Surrogate-model predictions

[ML-r2SCAN+rVV10] P6/mmm AlB2(10-11) on R-3m CaGa2As2(11-20) (remark: this method failed a lab check: work of separation): interfacial work of separation = 1.17 J m-2
[ML-r2SCAN+rVV10] tetragonal ZrO2(100) covered by δ-ZnCl2(010): interfacial work of separation = 0.96 J m-2